calcium hafnium zirconium silicide (CaHfZrSi2) [I-4m2, No. 119]
functional: ML-r2SCAN
interband ε2 (3 eV): 13

Hf6Ga4Cu3Ni9Ag2 [P4/mmm]
functional: ML-r2SCAN
interband ε2 (3 eV): 15